K2Cr2UTe6 (P2_1/c, no. 14) was studied in ML-r2SCAN, where its electronic permittivity by r2SCAN equals 9.0.

thallium metavanadate (Pnma, no. 62) was studied in ML-r2SCAN+U and HSE06, where its electronic permittivity equals 4.02.

ordered Ba0.25Ca0.75F2 (Pm-3m, no. 221) was studied in ML-r2SCAN, where its electronic permittivity equals 2.25.

Al2SiTe (I-42d) was studied in ML-r2SCAN and r2SCAN+rVV10, where its electronic permittivity equals 9.8.

Within ML-r2SCAN and r2SCAN+rVV10, SrCaMgSbAs (Cmc21) is found to have an electronic permittivity of 8.3.

Within ML-r2SCAN, barium zinc orthosilicate (Pnma, no. 62) is found to have an electronic permittivity by r2SCAN of 3.02.

Sr3WO6 (P43) was studied in ML-HSE06, where its electronic permittivity equals 3.58.

Ra2Gd2Ge4O13 (C2/c) was studied in ML-HSE06, where its electronic permittivity equals 3.22.